- Co(0001)/CaMoO4(112) stack: ML-r2SCAN+rVV10 with HSE06 band edges Schottky barrier Φ_n 0.7 eV
- Pt3Sn(111) on Sr2TiO4(001) (K2NiF4 structure): ML-r2SCAN+rVV10 with HSE06 band edges Schottky barrier Φ_n 1.1 eV
- CuZn(110)/SrO-terminated SrTiO3(001) stack: ML-r2SCAN+rVV10 with HSE06 band edges Schottky barrier Φ_n 1.1 eV
- Hf(0001)/MgWO4(010) stack: ML-r2SCAN+rVV10 with HSE06 band edges Schottky barrier Φ_n 0.5 eV
- RuAl(110)/InTaO4(010) stack: ML-r2SCAN+rVV10 with HSE06 band edges Schottky barrier Φ_n 1.6 eV
- Ta(110)/BaO(110) stack: ML-r2SCAN+rVV10 with HSE06 band edges Schottky barrier Φ_n -0.2 eV
- TiN(001)/CaZrO3(001) stack: ML-r2SCAN+rVV10 with HSE06 band edges Schottky barrier Φ_n 1.2 eV
- Nb(110)/BeAl2O4(101) stack: ML-r2SCAN+rVV10 with HSE06 band edges Schottky barrier Φ_n 4.0 eV